Estimates, from a fitted model

# ML-estimated Debye temperature θ_D [K]; ML-estimated volume per atom [Å³]; ML-estimated formation energy [eV/at.]
Ag1 Ba1 Si3: 369 21 -0.29
Nb₀.₈₆Ti₀.₁₄: 272 18.0 -0.04
Eu1 Rh3: 232 16.9 -0.38
Si3 Zr1: 592 16.3 -0.56
MgCu2SnSe4 (space group P31): 236 24 -0.62
Ho3Ni4Ge4: 337 16.6 -0.78
Ag1 Lu1 Ni4: 323 14.0 -0.29
Al1 Sn2 Zr5: 305 22 -0.65
SrAs3: 233 25 -0.63
Na2C2Sb2O: 196 22 -0.32
Ta₀.₃Hf₀.₅N₀.₅O₁.₇: 397 12.1 -2.77
SiPSb: 325 21 -0.12
Ni0.08Fe0.92: 426 11.9 0.00
NbTe0.8Se1.2: 188 24 -0.77
Mn₀.₃₂Co₀.₆₈NiGe: 347 12.3 -0.28
Ba1 Cu1 Sb1: 250 29 -0.75